Machine-learning estimates, not calculations

{"formula": "TaNi₂(001) (I4/mmm) grown on YCo₅(101̄0) (P6/mmm)", "xc": "ML-estimated r²SCAN+rVV10", "work of separation [J/m²]": 4.71}
{"formula": "rhodium(110) (Fm3̄m) grown on dititanium nitride (110) (P4₂/mnm)", "xc": "ML-estimated r²SCAN+rVV10", "work of separation [J/m²]": 6.39}
{"formula": "P63/mmc Cd(0001) on Pnma PbCl2(001)", "xc": "ML-estimated r²SCAN+rVV10", "remark": "this method failed a lab check: work of separation", "work of separation [J/m²]": 0.35}
{"formula": "tantalum trisulfide (102̄) (P2₁/m) grown on gallium nitride (101̄0) (P6₃mc)", "xc": "ML-estimated r²SCAN+rVV10", "remark": "this method failed a lab check: work of separation", "work of separation [J/m²]": 0.71}
{"formula": "silver(111) (Fm3̄m) grown on chromium(100) (Im3̄m)", "xc": "ML-estimated r²SCAN+rVV10", "work of separation [J/m²]": 2.22}
{"formula": "tantalum hemicarbide (011̄1) (P3̄m1) grown on vanadium(100) (Im3̄m)", "xc": "ML-estimated r²SCAN+rVV10", "work of separation [J/m²]": 4.65}
{"formula": "calcium bromide (110) (Pnnm) grown on boron phosphide (110) (F4̄3m)", "xc": "ML-estimated r²SCAN+rVV10", "work of separation [J/m²]": 0.34}
{"formula": "niobium arsenide (001) (I4₁md) grown on Ni₃Ge(100) (Pm3̄m)", "xc": "ML-estimated r²SCAN+rVV10", "work of separation [J/m²]": 5.11}
{"formula": "FeNi(101) (P4/mmm) grown on cadmium selenide (0001)A (P6₃mc)", "xc": "ML-estimated r²SCAN+rVV10", "remark": "this method failed a lab check: work of separation", "work of separation [J/m²]": 1.5}
{"formula": "carbon(0001) (P6₃/mmc) grown on Ti₂AlN(0001) (P6₃/mmc)", "xc": "ML-estimated r²SCAN+rVV10", "work of separation [J/m²]": 2.11}
{"formula": "FeCo(110) (Pm3̄m) grown on iron(100) (Im3̄m)", "xc": "ML-estimated r²SCAN+rVV10", "work of separation [J/m²]": 4.68}
{"formula": "tantalum hemicarbide (011̄1) (P3̄m1) grown on aluminum(110) (Fm3̄m)", "xc": "ML-estimated r²SCAN+rVV10", "work of separation [J/m²]": 3.13}
{"formula": "Mo₃B₂(110) (P4/mbm) grown on copper(100) (Fm3̄m)", "xc": "ML-estimated r²SCAN+rVV10", "work of separation [J/m²]": 4.2}
{"formula": "P4/mmm TlAlF4(001) on Fm-3m MgS(100)", "xc": "ML-estimated r²SCAN+rVV10", "work of separation [J/m²]": 0.27}
{"formula": "F-43m InAs(110) on R-3m RbSmSe2(10-14)", "xc": "ML-estimated r²SCAN+rVV10", "work of separation [J/m²]": 0.42}
{"formula": "Sc(0001) on BeAl2O4(100) (olivine structure)", "xc": "ML-estimated r²SCAN+rVV10", "remark": "this method failed a lab check: a work of adhesion's change between two substrates", "work of separation [J/m²]": 2.63}
{"formula": "CuAu(101) (P4/mmm) grown on Mg₂PN₃(100) (Cmc2₁)", "xc": "ML-estimated r²SCAN+rVV10", "remark": "this method failed a lab check: work of separation", "work of separation [J/m²]": 1.22}
{"formula": "Pd₁₃Te₃(100) (Fd3̄m) grown on titanium hydride (112) (I4/mmm)", "xc": "ML-estimated r²SCAN+rVV10", "work of separation [J/m²]": 2.92}
{"formula": "P21/m HfS3(001) on Fm-3m TbN(100)", "xc": "ML-estimated r²SCAN+rVV10", "work of separation [J/m²]": 0.86}
{"formula": "R-3m RbHoSe2(10-11) on R-3m RbNdS2(10-11)", "xc": "ML-estimated r²SCAN+rVV10", "work of separation [J/m²]": 0.67}
{"formula": "zirconium triselenide (101) (P2₁/m) grown on copper vanadium selenide (100) (P4̄3m)", "xc": "ML-estimated r²SCAN+rVV10", "work of separation [J/m²]": 0.58}
{"formula": "TaNi₂(001) (I4/mmm) grown on barium hydride iodide (001) (P4/nmm)", "xc": "ML-estimated r²SCAN+rVV10", "remark": "this method failed a lab check: work of separation", "work of separation [J/m²]": 0.65}
{"formula": "CuAl(101̄) (C2/m) grown on neodymium orthoborate (100) (Pnma)", "xc": "ML-estimated r²SCAN+rVV10", "remark": "this method failed a lab check: work of separation", "work of separation [J/m²]": 1.39}
{"formula": "scandium monosilicide (010) (Cmcm) grown on cobalt digermanide (111) (Cmce)", "xc": "ML-estimated r²SCAN+rVV10", "work of separation [J/m²]": 2.19}